Approximate values from a learned model for possibly hypothetical materials (not calculations):

Within ML-r2SCAN, Mg<sub>3</sub>Si<sub>2</sub>CF<sub>18</sub> (P2<sub>1</sub>3, no. 198) is found to have a CBM effective mass of 0.75 mₑ.
Within ML-HSE06, CsPd<sub>4</sub>O<sub>8</sub> (C2/m, no. 12) is found to have an estimated electronic band gap of 1.15 eV.